Estimates, from a fitted model

Columns: ML-estimated band-gap energy [eV]; ML-estimated bulk modulus [GPa]; ML-estimated volume per atom [Å^3]; ML-estimated static dielectric constant ε_s; ML-estimated Young modulus [GPa]
HgNa$_{2}$GeTe$_{4}$: 0.9, 22.1, 30, 19, 21
Rb$_{0.9}$Cs$_{0.1}$Cl: 8.2, 16.6, 36, 5.0, 19
KTb$_{0.98}$Sb$_{0.02}$Se$_{4}$: 1.7, 35.4, 28, 12, 45
P$_{4}$O$_{7}$N$_{2}$: 7.1, 36.1, 12.8, 4.9, 68
Bi$_{5}$NaSe$_{8}$: 0.53, 42.5, 28, 76, 46
Cr2Sb4O13: 2.4, 178, 11.2, 12, 250
Mo$_{3}$SnRb$_{2}$O$_{12}$: 3.5, 30.0, 17.5, 9, 42
Ga$_{2}$Mn$_{2}$Sr$_{3}$O$_{10}$: 2.0, 141, 12.0, 19, 180
K$_{2}$SI$_{6}$: 1.6, 14.0, 39, 10, 16
Zn$_{0.2}$In$_{0.8}$Sb$_{0.8}$Te$_{0.2}$: 0.48, 46.3, 33, 16, 56
HgSnSr$_{3}$Sb$_{2}$Se$_{9}$: 1.4, 37.8, 28, 28, 46
Ge$_{0.95}$Si$_{0.05}$S: 1.7, 35.1, 21, 19, 51
InLu$_{2}$SbO$_{7}$: 4.4, 183, 12.3, 20, 220
TbYFe₂S₆: 0.76, 75, 19.4, 20, 90
Ca$_{2}$GeGa$_{2}$H$_{2}$O$_{8}$: 4.9, 79, 12.2, 10, 90
Cs3Bi1.74P0.26Br9: 2.5, 12.8, 38, 11, 18
Fe$_{0.15}$Zn$_{0.85}$Se (No. 216): 2.4, 61, 23, 10, 69
BaLa$_{0.9}$Ce$_{0.1}$AuSe$_{3}$: 2.0, 47.6, 28, 16, 59
Li$_{4.69}$Ga$_{0.31}$TeO$_{6}$: 4.7, 88, 9.2, 10, 130
SnCuGd$_{3}$S$_{7}$: 2.2, 66, 21, 16, 80
SrK(IO4)3: 3.4, 34.4, 16.1, 8, 44
Fe$_{0.95}$Mg$_{0.05}$Re$_{2}$O$_{8}$: 2.1, 35.3, 16.2, 7.0, 48
La$_{1.4}$Pr$_{0.6}$PCl$_{3}$: 2.0, 49.5, 26, 14, 58
SnBeAs$_{2}$: 1.2, 70, 22, 13, 100
Yb3BS3O3 (P-1): 2.3, 100, 15.7, 16, 110
MnNP: 1.0, 150, 11.2, 18, 270
Li$_{0.6}$Cs$_{0.4}$Cl: 8.4, 20.3, 26, 8, 27
Sn$_{0.87}$B$_{0.13}$O$_{2}$: 3.9, 194, 11.7, 13, 220
SnS1.48Se0.52: 1.8, 31.7, 24, 14, 52
RhGaBaSe$_{4}$: 1.6, 37.7, 27, 12, 51
CsAsO2F2: 5.4, 17.8, 19.4, 6.0, 23
SbGe: 0.63, 40.8, 26, 21, 59